# Neural-network predictions for real and hypothetical materials (not first-principles results)

We ran ML-r2SCAN meta-GGA on a crystalline MgMoC$_2$/amorphous HfO$_2$ gate stack, with 4.5 O/nm² at the interface (remark: a learned potential made the glass) and found that its rigid work of separation is 3.43 J/m2.
When MnZnLa$_2$O$_6$ (space group Pbca, No. 61) is calculated with ML-HSE06 hybrid DFT, the CBM effective mass is 1.23 m_e.
When a-GaGeTeSe (atomic ratio Ga:Ge:Te:Se = 17:28:6:49) is calculated with an ML model of a learned potential, the volumetric mass density is 4.74 g/cm^3.
We ran ML-r2SCAN+rVV10 on a Zr$_3$N$_2$(010) slab (space group Immm, No. 71) and found that its work function is 3.07 eV.
When amorphous As26Si25Ge12Se37 is calculated with ML-r2SCAN+D3 (remark: a learned potential made the glass), the energy of formation per atom is -0.13 eV atom⁻¹.
We ran ML-r2SCAN meta-GGA on a L12 Cu$_3$Zn(211) slab and found that its work function is 4.54 eV.
When the (311) surface of AlZr2S4 (space group Fd-3m) is calculated with ML-r2SCAN meta-GGA, the work function is 4.12 eV.
We ran ML-r2SCAN meta-GGA on RuMnTi$_4$O$_{10}$ (space group Cc, No. 9) and found that its predicted electronic band gap is 0.48 eV.
When MoZrS$_6$ (space group C2, No. 5) is calculated with ML-r2SCAN+U, the CBM effective mass is 1.29 m_e.
We ran ML-r2SCAN+rVV10 on Au(001) on Sc-ended ScB2(0001) (aluminium diboride structure) (remark: this method failed a lab check) and found that its work of separation (WoS) is 4.05 J/m2.
We ran ML-r2SCAN meta-GGA on a Sc$_4$RhLa(130) slab (space group Cmcm, No. 63) and found that its work function is 3.16 eV.
We ran ML-r2SCAN meta-GGA on a crystalline Ta$_3$Ni/amorphous Al$_2$O$_3$ gate stack (remark: a learned potential made the glass; this method failed a lab check) and found that its EWF is 4.01 eV.
We ran ML-r2SCAN meta-GGA on the interface between Zr$_5$Si$_3$ and O-terminated diamond(110) and found that its interfacial energy is -3.30 J/m2.
We ran ML-r2SCAN+rVV10 with HSE06 band edges on the AlF$_3$(01−12)–Ir(111) interface and found that its n-SBH is 2.41 eV.
When a CaO(100)/In$_4$Sn$_3$O$_{12}$(001) junction is calculated with ML-r2SCAN+rVV10 (remark: this method failed a lab check), the work of interfacial separation is 1.27 J/m2.
We ran ML-r2SCAN meta-GGA on PbPt$_5$BaO$_{13}$ (space group Pbcn, No. 60) and found that its K$_0$ is 127 GPa.
When the In_Ti + Ti_In antisite pair in InTi$_2$P (space group P6$_3$/mmc, No. 194) (charge: 0) is calculated with ML-r2SCAN meta-GGA, the antisite pair formation energy (nearby sites) is 3.23 eV.
When a-Si$_{27.7}$La$_{8.2}$Al$_{3.1}$O$_{38.4}$N$_{22.6}$ is calculated with ML-r2SCAN meta-GGA (remark: a learned potential made the glass), the predicted bandgap with tail states is 3.28 eV.
When Lu$_4$ZnO$_7$ (space group Cmcm, No. 63) is calculated with ML-r2SCAN+U, with HSE06's ε∞, the static relative permittivity is 16.9.
When the interface between PdGe and GaP(001) is calculated with ML-r2SCAN meta-GGA, the interfacial energy is 0.96 J/m2.
We ran ML-RPBE on a TaHfC$_2$(102) slab (space group P4/mmm, No. 123) and found that its DFT (RPBE) adsorption energy for H* is 0.16 eV.
When the interface between Ni$_2$In$_3$ and AlGaAs$_2$(110) is calculated with ML-r2SCAN with HSE06 band edges (remark: this method failed a lab check), the n-SBH is 0.99 eV.
We ran an ML model of a learned potential on a-SiTe (atomic ratio Si:Te = 23:77) and found that its volumetric mass density is 4.69 g/cm^3.
We ran ML-HSE06 hybrid DFT on F on Se's site in BiRhSe (space group P213) (remark: further charges may be stable) and found that its ε(+1/0) − E$_v$ is 0.68 eV.